ML-r2SCAN predicts that CNi₂AgN (P4/mmm) has a reflectance at the local minimum of the reflection spectrum of 32.0 %.